Learned estimates of DFT results for possibly hypothetical materials (not calculations):

Fe₃Mg₂GeSi₂N₈ [P-4, tetragonal] was studied in ML-r²SCAN, where its estimated band gap equals 0.00 eV.
Within an ML model of a dielectric-dependent hybrid + SOC, the β-AlInₓGa₁₋ₓO₃ (x = 0.5)/β-Lu₂O₃ heterojunction (substrate: β-In₀.₂₅Ga₁.₇₅O₃(010)) (remark: this method failed a lab check) is found to have a hole barrier from the first layer into the second of -0.55 eV.
A Si vacancy in Si₄₀C₃₉ [I-4, tetragonal] was studied in ML-r²SCAN with HSE06 band edges (remark: further charges may be stable), where its transition level above valence band (0/-1) equals 1.30 eV.
the CdS (10-10)/Mo₂B interface was studied in ML-r²SCAN, where its interface energy equals 1.45 J/m².
A (010) slab of CaYCuS₃ (calcium yttrium copper sulfide) [Cmcm, orthorhombic] was studied in ML-r²SCAN, where its surface energy equals 0.63 J/m2.
Within ML-HSE06, Ca₂TeO₅(11-2) [C2/c, monoclinic] (from the bulk band edges) is found to have an ionization energy of 7.76 eV.
Within ML-r²SCAN+rVV10, a film of W (110) on B-terminated MoB₂ (0001) (remark: this method failed a lab check) is found to have a work of separation of 5.40 J/m².
paranatrolite (Na₂Al₂Si₃O₁₀·3H₂O) was studied in ML-r²SCAN, where its mean electron effective mass equals 0.51 m_e.
Within ML-r²SCAN, CsBiC₂O₆ [C2/c, monoclinic] is found to have an estimated band gap of 4.60 eV.
Within ML-r²SCAN+rVV10, a film of Ba (110) on ZrC (110) (remark: this method failed a lab check) is found to have a work of separation of 2.25 J/m².
a Ge (111)/AlSb (110) heterostructure was studied in ML-r²SCAN+rVV10 with HSE06 band edges, where its valence offset (film less substrate) equals 0.69 eV.
Within ML-r²SCAN, amorphous Zr63Mo24N9Co4 (remark: a learned potential made the glass) is found to have a formation energy of -0.18 eV/atom.
Within ML-r²SCAN+rVV10, monolayer α-In2Se3 (tetrahedral In down) on TiC(100) is found to have a unrelaxed work of separation of 0.34 J/m².
Within ML-r²SCAN+rVV10, ML h-BN in contact with HfTe₂ is found to have a unrelaxed work of separation of 0.25 J/m².
In₂SrTe₂Se₂ [Cccm, orthorhombic] was studied in ML-r²SCAN+rVV10, where its formation energy equals -1.04 eV/atom.
Within ML-r²SCAN+rVV10, bilayer Mn(OH)2 (remark: this method failed a lab check) is found to have a work of separation of 0.568 J/m².
Within ML-r²SCAN, the Mo_Ba + Ba_Mo antisite pair in Ba₄MoO₆ (barium molybdenum oxide) [R-3c, rhombohedral] (charge: 0) is found to have an energy to exchange two nearby atoms of 3.71 eV.
amorphous Ga77Zn23 oxide was studied in ML-r²SCAN+rVV10 (remark: a learned potential made the glass), where its density equals 5.25 g/cm³.
Within ML-r²SCAN, a (001) slab of TaWAlN (tantalum tungsten aluminum nitride) [Pmm2, orthorhombic] is found to have a surface energy of 1.59 J/m2.
a NaTmS₂ (10-14)/AlInP₂ (112) [zincblende (110)] heterostructure, coincidence cell 4 was studied in ML-r²SCAN+rVV10 with HSE06 band edges (remark: 4f levels left out), where its valence offset (film less substrate) equals -1.21 eV.
NiCo₈Ga₇Zn₇Mn₇ [P2, monoclinic] was studied in ML-r²SCAN, where its phonon-limited resistivity at 300 K equals 33.8 μΩ cm.
Within ML-r²SCAN+rVV10, the NaCl (110)/ScNiBi (110) interface (remark: this method failed a lab check) is found to have a work of separation of 0.84 J/m².
Within ML-r²SCAN, TiAg2Ga2 [Amm2] is found to have a formation energy of -0.14 eV/atom.
Tc migration by the vacancy mechanism in NbTc7 [P-6m2] (path: the easiest) was studied in ML-r²SCAN on a learned potential's paths, where its migration barrier equals 1.52 eV.